Predictions of a model fitted to DFT for materials that may not exist

According to ML-r2SCAN+rVV10, the (112̄0) surface of rhombohedral Zn₃Cd₂S₅ [R3m] has an ionization potential of 6.2 eV. According to ML-r2SCAN+rVV10, the (010) surface of triclinic NbTa₃Hf₂O₁₄ [P1] has an ionization potential of 7.5 eV. At the ML-r²SCAN level, the (100) surface of orthorhombic SnNbO₃N [Ima2] shows an ionization potential of 6.7 eV. At the ML-r²SCAN level, the (001) surface of orthorhombic vanadium pentoxide [Pmmn] shows an ionization potential of 9.0 eV. According to ML-r²SCAN, the (231) surface of tetragonal WK₄O₅ [I4/m] has an ionization potential of 3.4 eV. According to ML-r²SCAN, the (010) surface of monoclinic AlRbSi₂P₄ [Pc] has an ionization potential of 4.0 eV. According to ML-r2SCAN+rVV10, the (100) surface of tetragonal SnGe₂Si [I4̄2d] has an ionization potential of 4.8 eV. At the ML-r2SCAN+rVV10 level, the (101) surface of orthorhombic HfAcPS₂ [Pnma] shows an ionization potential of 5.0 eV. According to ML-r²SCAN, the (331) surface of cubic TiPbRa₂O₆ [Fm3̄m] has an ionization potential of 5.3 eV. According to ML-GGA-PBEsol, the (0001) surface of trigonal GaGeO₃ [P3̄1m] has an ionization potential of 5.5 eV. At the ML-r²SCAN level, the (101̄4) surface of rhombohedral BaTiLa₂O₆ [R3̄] shows an ionization potential of 5.3 eV. At the ML-r²SCAN level, the (01-12) surface of FeF3 [R-3c] shows an ionization potential of 9.4 eV.